# Machine-learning estimates for materials that may not exist (not first-principles results)

When rhombohedral nickel subsulfide (01$\bar{1}$2)/wolframite-type zinc tungstate (110) is calculated with ML-r²SCAN+rVV10 with HSE06 band edges (remark: this method failed a lab check), the hole barrier is 3.64 eV.

When Hg$_2$BeZnS$_4$ (space group I$\bar{4}$2m) is calculated with ML-DFT-r2SCAN, the largest longitudinal e is 0.45 C/m².